Estimates from a network trained on simulations

[ML-r2SCAN meta-GGA] rhombohedral GdW12B6 (R-3m): K/G = 1.87
[ML-r²SCAN+U] monoclinic SrMn8Ag4O20 (Cm): K/G = 2.56